| crystal | symmetry | functional | estimated bandgap energy [eV] |
|---|---|---|---|
| AlClF4 | P2_1/c | ML-HSE06 | 4.76 |